Machine-learning estimates, not calculations

surrogate HSE06 run on θ-Al2O3, Li on Al's site next to Se on O's site finished: binding energy (positive if they attract) (Li_Al(+1) + Se_O(+2) → Li_Al–Se_O(+3)) = 4.97 eV
estimated HSE06 run on monoclinic HfO2, Mg on Hf's site next to Na on Hf's site finished: binding energy of the pair in charge state -1 = 1.17 eV